Source of all values: a machine-learned model estimating the named method's output, not calculations or measurements. Some random noise has been added.

Surrogate HSE06 binding energy (positive if they attract) (between neutral defects) for the C-Br pair (C(Si)–Br(Si)) in zinc blende Si0.5Ge0.5 (atomically ordered alloy): 0.6 eV.
The surrogate r²SCAN+rVV10 prediction for the work of separation (relaxed, with the impurity staying on whichever surface gives the lower energy) of a layer of Ir(111) on a substrate of baddeleyite-type HfO₂(111) with 8.2e14 Ti atoms per square centimetre sandwiched between them (remark: this method failed a lab check: a work of adhesion's change between two substrates) is 2.64 J m-2.
Within the surrogate r²SCAN approximation, the segregation energy (negative when the best interface site is more stable than a site inside the semiconductor) for a single Co interstitial at the plane of contact between EuSi₂ and SiGe(100) (remark: an idealized interface) takes the value about -2.39 eV.
For a cluster of two Ga and two B substituted next to a vacancy in diamond cubic Si (Fd-3m) (remark: all defects neutral), the surrogate HSE06 total vacancy-dopant binding energy is about 3.9 eV.
The short answer is that the surrogate HSE06 complex binding energy (neutral defects, > 0 is attractive) for Mg replacing Ge neighboring Sc at an interstitial site in quartz-type GeO2 is 7.90 eV.
For the binding energy (positive if they attract) (between neutral defects) for Li on Si's site next to S on Si's site in zinc-blende SiGe (F-43m, an ordered alloy), the surrogate HSE06 value is 1.8 eV.
For substitutional As on the Si site at the plane of contact between IrSi and Si(110) (remark: an idealized interface), the segregation energy expected from surrogate r²SCAN is about -0.63 eV.
Applied to an interface between Lu and Si(110) containing the N interstitial (remark: an idealized interface), surrogate r²SCAN gives the best-site segregation energy (interface minus semiconductor interior) as -3.8 eV.
For Sb on As's site next to interstitial Zn in CuAu-I ordered InGaAs2 (P-4m2, an ordered alloy), the binding energy (energy released on pairing) for neutral defects expected from surrogate HSE06 is 0.81 eV.
At the surrogate HSE06 level, the binding energy (positive if they attract) (between neutral defects) for interstitial Al next to interstitial Co in 2H-MoS2 (P63/mmc) is about 1.1 eV.
In the surrogate HSE06 description of a silicon vacancy neighboring a gold-for-germanium substitution (V_{Si}–Au_{Ge}) in zinc-blende GeSi (ordered alloy), the association energy for neutral defects (> 0 is attractive) is about 1.6 eV.
Based on surrogate HSE06, the complex binding energy (positive = bound) for neutral defects for the sulfur-fluorine pair (S(O)–F(O)) in disilicon dinitride oxide (Cmc2_1) is estimated at about 0.5 eV.
Our surrogate r²SCAN estimate of the segregation energy (final minus initial energy as the dopant leaves the semiconductor interior for the best interface site) for an extra Li atom between lattice sites at the interface between Pb and Si(111) (remark: an idealized interface) is -0.6 eV.
Q: What is the surrogate HSE06 incremental interstitial binding energy for the defect in α-germanium made by adding interstitial Zr to the ZnV cluster (remark: all defects neutral)? A: 2.8 eV.
Note on the Nb(110)/S-terminated Ti₂SC(0001) interface with 1 ML of Mg (remark: not checked against measurements): relaxed film-substrate work of separation with surrogate r²SCAN is 2.1 J m-2.
In the surrogate HSE06 description of one Cl atom in an interstitial position held at a monovacancy with three Te substituted in its first shell in diamond-cubic germanium, the sequential binding energy (energy with which the preformed neutral cluster holds one further neutral interstitial) is 2.5 eV.
